Te4Ga3Ge (space group Amm2)
functional: ML-r²SCAN
magnetic moment per atom: 0.000 μB/atom